Estimates, from a fitted model

ML-estimated a lattice parameter [ångströms]:
Ba0.48Ca0.52TiO3 [P4mm] 3.963
RbBa2Cr2F11 [I4/mmm] 6.57
AuLu0.36Sc0.64Sn [F-43m] 6.58
Mg2Ge2Ni [I4/mmm] 5.443
Rb2Ag2TeS4 [P42/mcm] 7.61
FeCoSiC [F-43m] 4.110
MgNd2Se4 [I-43d] 11.34
La0.98Bi0.02Co1.9As2 [I4/mmm] 4.018
Cu2.5Fe0.5SnS4 [I-42m] 5.672
CeHfGe [P4/nmm] 4.175
GdCo4.08Ni0.92 [P6/mmm] 4.952
Li2RbFeF6 [Fm-3m] 7.46
CuPd3 [Fm-3m] 4.007
BaNiPF [P4/nmm] 4.133
Ca0.97P0.03MnGe [P4/nmm] 4.296
Li3In4Au2 [P63/mmc] 6.39
MnZnSe3 [R-3] 7.60
Ce5Sn3Br [P63/mcm] 9.58
Na2Cr2AsHO10 [P31] 8.00
Ti0.8Ta0.2 [P6/mmm] 5.110
Sr2CoRhO6 [I4/m] 4.940
Eu2.6Ca0.4Ag2 [P4/mbm] 8.05
Tl9GdS6 [I4/m] 9.44
Na2Fe2B2O7 [P-31c] 7.73
Mo9.81Co3.19 [R-3m] 5.030
Co3Sn2S1.2Te0.8 [R-3m] 5.421
Sc0.23Ti0.77Al3 [Pm-3m] 4.388
PrCdCo [P-62m] 7.40
Nd10Al5Br4 [I4/mcm] 6.54
CsZrO [P4/nmm] 4.249
Ir0.73Cu0.27O2 [P42/mnm] 4.573
Hf5O8 [R-3m] 5.523